Formula, Symmetry, Functional, Optical permittivity ε_opt
rhombohedral ZnN2O6, No. 146, "ML-HSE06, on the structure from r²SCAN+U", 2.63
orthorhombic CdTi3MgO8, No. 38, ML-HSE, 4.36
tetragonal TlGeBO4, No. 82, ML-r²SCAN, 3.51
monoclinic SnPt2SiSe2, No. 4, ML-HSE, 17.5
monoclinic PtRb2F8, No. 12, ML-r²SCAN0, 2.17
orthorhombic NaSiAsTe, No. 29, ML-HSE, 6.92
triclinic C2H5LiBr3O3PS2, No. 2, ML-r²SCAN and r²SCAN+rVV10, 2.93
monoclinic Na2Se2O3, No. 14, ML-r²SCAN, 3.01